Estimates, from a fitted model

ML-estimated lattice constant a [Å]
La3Pd4 (space group R-3), 12.22
rhombohedral KGaTe<sub>2</sub> (space group No. 166), 8.62
tetragonal Pb<sub>4</sub>Ti (space group No. 125), 7.44
rhombohedral ErTa<sub>6</sub>Al<sub>5</sub> (space group No. 166), 6.169
TmGaNi6Ge5 (space group P6/mmm), 6.273
YMn2F2 (yttrium manganese fluoride) (space group I4/mmm, no. 139), 4.005
hexagonal ScPtB (space group No. 187), 5.314
cubic Sr<sub>3</sub>PCl<sub>3</sub> (space group No. 221), 5.750
cubic TmSb<sub>0.4</sub>Te<sub>0.6</sub> (space group No. 225), 6.74
cubic EuBa<sub>2</sub>TaO<sub>6</sub> (space group No. 225), 8.44
rhombohedral Sr<sub>3</sub>ScAl<sub>3</sub>O<sub>9</sub> (space group No. 148), 9.26
hexagonal ScSi<sub>3</sub>Cl<sub>2</sub> (space group No. 191), 5.892
tetragonal Ce<sub>5</sub>Fe<sub>4</sub>Si<sub>6</sub>Al<sub>12</sub>Pt<sub>5</sub> (space group No. 123), 4.464
rhombohedral Bi<sub>2</sub>Te<sub>2.22</sub>S<sub>0.78</sub> (space group No. 166), 4.268
hexagonal Sr<sub>3</sub>TiSb<sub>5</sub> (space group No. 193), 9.78
cubic Mg<sub>0.75</sub>Fe<sub>2.25</sub>O<sub>4</sub> (space group No. 227), 8.31
cubic Dy<sub>2</sub>Pb<sub>2</sub>O<sub>7</sub> (space group No. 227), 10.62
rhombohedral Rb<sub>2</sub>TeIrO<sub>6</sub> (space group No. 146), 7.19
tetragonal Sr<sub>5</sub>Mn<sub>17</sub>Fe<sub>4</sub>Si<sub>6</sub> (space group No. 123), 4.972
cubic Nb<sub>0.8</sub>V<sub>0.2</sub>C (space group No. 225), 4.755
Os2Mo3Y (space group P4132), 5.596
cubic Co<sub>1.36</sub>Fe<sub>0.64</sub>CrGa (space group No. 216), 5.543
tetragonal CdPbWO<sub>6</sub> (space group No. 113), 5.213
tetragonal NbTiAlO<sub>6</sub> (space group No. 136), 4.515
hexagonal CaGeRh (space group No. 189), 6.190
hexagonal Au<sub>3</sub>Y<sub>7</sub> (space group No. 186), 10.01
trigonal Cu<sub>3</sub>AlH<sub>6</sub>Br<sub>3</sub>O<sub>6</sub> (space group No. 164), 6.82
rhombohedral ErNb<sub>5.3</sub>As<sub>0.7</sub>Sn<sub>5</sub> (space group No. 166), 6.051
cubic Ce<sub>2</sub>Mn<sub>2</sub>O<sub>7</sub> (space group No. 227), 8.23
trigonal NdCuMgAs<sub>2</sub> (space group No. 164), 4.237
cubic ordered Gd<sub>2</sub>Zn<sub>0.5</sub>Cd<sub>0.5</sub> (space group No. 216), 8.48
cubic TiGePt<sub>2</sub> (space group No. 225), 6.123